Machine-learning estimates, not calculations

At the ML-r²SCAN+rVV10 level, matlockite-type BaHBr(001)/MgAgAs-type HoAuSn(110) shows an interfacial work of separation of 0.61 J/m².

At the ML-r²SCAN+rVV10 level, Ca(001) on N-terminated ε-Fe2N-type Ta₂N(0001) (remark: this method has passed no lab check, and failed one on pairs that react) shows an interfacial work of separation of 2.48 J/m².

According to ML-r²SCAN+rVV10, tetragonal TiGa₃(101)/tetragonal Sr₄As₂O(001) (remark: this method failed a lab check: work of separation) has an interfacial work of separation of 1.18 J/m².

At the ML-r²SCAN+rVV10 level, P6/mmm YCo5(0001) on P63/mmc LaSeF(0001) (remark: this method failed a lab check: work of separation) shows an interfacial work of separation of 1.16 J/m².

According to ML-r²SCAN+rVV10, body-centered cubic Ta(110)/fluorite-type PtIn₂(111) has an interfacial work of separation of 2.71 J/m².

At the ML-r²SCAN+rVV10 level, bct In(101)/trigonal Ti₂O(011̄1) shows an interfacial work of separation of 2 J/m².

At the ML-r²SCAN+rVV10 level, cubic RuAl(110)/rhombohedral Ga₂O₃(0001) (remark: this method failed a lab check: work of separation) shows an interfacial work of separation of 1.7 J/m².

At the ML-r²SCAN+rVV10 level, MgCu2-type YNi₂(111)/monoclinic PbTi₃O₇(001) (remark: this method failed a lab check: work of separation) shows an interfacial work of separation of 2.51 J/m².

At the ML-r²SCAN+rVV10 level, orthorhombic Ba₂PdF₆(100)/monoclinic NdSe₂(100) shows an interfacial work of separation of 1.26 J/m².

According to ML-r²SCAN+rVV10, hexagonal Pt₂B(0001)/polar orthorhombic ZrO₂(210) (remark: this method failed a lab check: work of separation) has an interfacial work of separation of 1.42 J/m².

According to ML-r²SCAN+rVV10, Ni(001) on fluorite-type ThO₂(110) (remark: this method failed a lab check: a work of adhesion's change between two substrates) has an interfacial work of separation of 1.46 J/m².

According to ML-r²SCAN+rVV10, cubic Mo₃Ge(110)/B2 TbZn(100) has an interfacial work of separation of 3.75 J/m².

At the ML-r²SCAN+rVV10 level, TiAl(101) on scheelite-type CaMoO₄(112) (remark: this method failed a lab check: a work of adhesion's change between two substrates) shows an interfacial work of separation of 1.75 J/m².

At the ML-r²SCAN+rVV10 level, I4/m Nb21S8(100) on Pnma PdSi(101) shows an interfacial work of separation of 2.94 J/m².

According to ML-r²SCAN+rVV10, tetragonal WSi₂(001)/cubic spinel ZnAl₂S₄(100) (remark: this method failed a lab check: work of separation) has an interfacial work of separation of 1.27 J/m².

At the ML-r²SCAN+rVV10 level, Pm-3m ScAl3(111) on Pm-3m YPd3(111) shows an interfacial work of separation of 3.36 J/m².

At the ML-r²SCAN+rVV10 level, cubic K₂PdCl₆(111)/rhombohedral CuInO₂(011̄2) shows an interfacial work of separation of 0.8 J/m².

At the ML-r²SCAN+rVV10 level, hexagonal Zr(0001)/cubic AlP(110) (remark: this method failed a lab check: work of separation) shows an interfacial work of separation of 2.56 J/m².

At the ML-r²SCAN+rVV10 level, P63mc CdS(10-10) on Fm-3m K2O(110) shows an interfacial work of separation of 0.82 J/m².

According to ML-r²SCAN+rVV10, rhombohedral La₂GeI₂(0001)/tetragonal PtS(110) has an interfacial work of separation of 0.28 J/m².

According to ML-r²SCAN+rVV10, cubic LuMg(110)/cubic YH₂(111) has an interfacial work of separation of 1.59 J/m².

According to ML-r²SCAN+rVV10, CoAl(110) on anti-CdI2-type Ta₂C(011̄1) (remark: this method has passed no lab check, and failed one on pairs that react) has an interfacial work of separation of 3.77 J/m².

At the ML-r²SCAN+rVV10 level, hexagonal CaP(101̄0)/cubic ZnAl₂O₄(100) shows an interfacial work of separation of 1.89 J/m².

At the ML-r²SCAN+rVV10 level, tetragonal Ti₅Se₄(110)/tetragonal NbPd₃(001) shows an interfacial work of separation of 2.08 J/m².

According to ML-r²SCAN+rVV10, Pca21 ZrO2(100) on P2/c InTaO4(010) has an interfacial work of separation of 2.52 J/m².

At the ML-r²SCAN+rVV10 level, cubic LaZn(110)/cubic Y₂Ti₂O₇(110) (remark: this method failed a lab check: work of separation) shows an interfacial work of separation of 1.67 J/m².

At the ML-r²SCAN+rVV10 level, Pm-3m ZrRu(100) on Fm-3m NaBr(110) (remark: this method failed a lab check: work of separation) shows an interfacial work of separation of 0.84 J/m².

At the ML-r²SCAN+rVV10 level, hexagonal Sc₅Ge₃(101̄0)/orthorhombic InS(100) (remark: this method failed a lab check: work of separation) shows an interfacial work of separation of 2.56 J/m².

At the ML-r²SCAN+rVV10 level, body-centered cubic Ta(110)/orthorhombic V₆Si₅(110) shows an interfacial work of separation of 4.55 J/m².

At the ML-r²SCAN+rVV10 level, cubic V₃Ge(110)/hexagonal YCu₅(112̄1) shows an interfacial work of separation of 3.55 J/m².

At the ML-r²SCAN+rVV10 level, cubic VN(100)/full-Heusler Co₂FeAl(111) shows an interfacial work of separation of 3.48 J/m².

According to ML-r²SCAN+rVV10, hexagonal Co(0001)/monoclinic PbTi₃O₇(001) (remark: this method failed a lab check: work of separation) has an interfacial work of separation of 1.59 J/m².